Predictions of a model fitted to DFT for real and hypothetical materials (not calculations)

Cd2Si2SbN3 [C2], C on Sb's site
functional: ML-HSE06
remark: further charges may be stable
(0/1-) charge transition level above the VBM: 0.4 eV

Ca4Cu3Zn2P5 [P63/mmc], P vacancy
functional: ML-r2SCAN+rVV10 with HSE06 band edges
remark: further charges may be stable
(0/1-) charge transition level above the VBM: 0.3 eV

Sr3VSb3 [P21/c, monoclinic], Sb_{i}
functional: ML-r2SCAN+rVV10 with HSE06 band edges
remark: further charges may be stable
(0/1-) charge transition level above the VBM: 0.5 eV

Mg8B5N10Br [Imma], B on N's site
functional: ML-HSE06
remark: further charges may be stable
(0/1-) charge transition level above the VBM: 3.0 eV

CuGa35N36 [P3m1, trigonal], Li_{N}
functional: ML-r2SCAN with HSE06 band edges
remark: further charges may be stable
(0/1-) charge transition level above the VBM: 1.6 eV

zinc oxysulfate [P21/m, monoclinic], Cu_{Zn}
functional: ML-DD-RSH-CAM
remark: further charges may be stable
(0/1-) charge transition level above the VBM: 5.7 eV

Mg2SnSiAs4 [I-4], O on As's site
functional: ML-r2SCAN+rVV10 with HSE06 band edges
remark: further charges may be stable
(0/1-) charge transition level above the VBM: 0.9 eV

calcium indium sulfide [Cmcm, orthorhombic], v_{S}
functional: ML-HSE06
remark: further charges may be stable
(0/1-) charge transition level above the VBM: 1.8 eV

SrCa2S3 [Immm], Sr vacancy
functional: ML-DD-RSH-CAM
remark: further charges may be stable
(0/1-) charge transition level above the VBM: 1.1 eV

Li2InGa2Sb3P14 [P-1, triclinic], Mg_{In}
functional: ML-DD-RSH-CAM
remark: further charges may be stable
(0/1-) charge transition level above the VBM: 0.1 eV

Cs3Pa3As2P4 [P-3m1], S on P's site
functional: ML-r2SCAN+rVV10 with HSE06 band edges
remark: further charges may be stable
(0/1-) charge transition level above the VBM: 1.5 eV

GaAl2N3 [Cm, monoclinic], C_{N}
functional: ML-r2SCAN with HSE06 band edges
remark: further charges may be stable
(0/1-) charge transition level above the VBM: 1.6 eV

Pr3AlO6 [Cmc21, orthorhombic], Pr_{i}
functional: ML-r2SCAN with HSE06 band edges
remark: further charges may be stable; 4f levels left out
(0/1-) charge transition level above the VBM: 5.2 eV

AgCd2AlO4 [I-42m, tetragonal], N_{O}
functional: ML-DD-RSH-CAM
remark: further charges may be stable
(0/1-) charge transition level above the VBM: 2.2 eV

InSb2Se4Cl [C2/m], Mn on In's site
functional: ML-r2SCAN+rVV10 with HSE06 band edges
remark: further charges may be stable
(0/1-) charge transition level above the VBM: 0.5 eV

Lu3TaO7 [P-3, trigonal], v_{Lu}
functional: ML-HSE06
remark: further charges may be stable
(0/1-) charge transition level above the VBM: 1.3 eV

CuMg2AlSe4 [I-42m, tetragonal], N_{Se}
functional: ML-HSE06
remark: further charges may be stable
(0/1-) charge transition level above the VBM: 0.7 eV

InP [P63mc], C on P's site
functional: ML-HSE06
remark: further charges may be stable
(0/1-) charge transition level above the VBM: 0.0 eV

BaGaF5 [P212121], Mg on Ga's site
functional: ML-DD-RSH-CAM
remark: further charges may be stable
(0/1-) charge transition level above the VBM: 4.4 eV

TeSeO4 [Cc, monoclinic], N_{O}
functional: ML-HSE06
remark: further charges may be stable
(0/1-) charge transition level above the VBM: 1.1 eV

C15H13F [Cc, monoclinic], O_{F}
functional: ML-HSE06
remark: further charges may be stable
(0/1-) charge transition level above the VBM: 2.5 eV

BaZn(CO3)F2 [P63/m, hexagonal], S_{F}
functional: ML-HSE06
remark: further charges may be stable
(0/1-) charge transition level above the VBM: 3.0 eV

Sr2Zr3O8 [C2/m], Al on Zr's site
functional: ML-r2SCAN with HSE06 band edges
remark: further charges may be stable
(0/1-) charge transition level above the VBM: 1.5 eV

zinc telluride [P63mc, hexagonal], Sr_{Zn}
functional: ML-r2SCAN+rVV10 with HSE06 band edges
remark: further charges may be stable
(0/1-) charge transition level above the VBM: 2.3 eV

lithium hexafluoroantimonate [R-3, rhombohedral], Mo_{Sb}
functional: ML-HSE06
remark: further charges may be stable
(0/1-) charge transition level above the VBM: 6.5 eV

In2WO6 [Ama2, orthorhombic], Mg_{In}
functional: ML-HSE06
remark: further charges may be stable
(0/1-) charge transition level above the VBM: 0.8 eV

Ag2BeSnS4 [I-4, tetragonal], Co_{Sn}
functional: ML-HSE06
remark: further charges may be stable
(0/1-) charge transition level above the VBM: 0.4 eV

Cd3Se2S [Cc, monoclinic], N_{S}
functional: ML-r2SCAN+rVV10 with HSE06 band edges
remark: further charges may be stable
(0/1-) charge transition level above the VBM: 0.3 eV

Ca2CdSe3 [Cc, monoclinic], v_{Se}
functional: ML-r2SCAN+rVV10 with HSE06 band edges
remark: further charges may be stable
(0/1-) charge transition level above the VBM: 3.0 eV

Sr3SiO4S [Pnma, orthorhombic], Al_{Si}
functional: ML-PBE0
remark: further charges may be stable
(0/1-) charge transition level above the VBM: 0.9 eV

MgWO4 [P2/c], Li on Mg's site
functional: ML-HSE06
remark: further charges may be stable
(0/1-) charge transition level above the VBM: 0.8 eV

Mg2Ga10Ni3O20 [C2, monoclinic], Ni_{Ga}
functional: ML-DD-RSH-CAM
remark: further charges may be stable
(0/1-) charge transition level above the VBM: 2.0 eV